At the ML-r2SCAN with HSE06 band edges level, a chlorine-for-oxygen substitution in tetragonal H30C26SN6O5 (#111) (growth conditions giving the lowest defect formation energy) (remark: further charges may be stable) shows a formation energy with Fermi level in mid gap of 2.0 eV.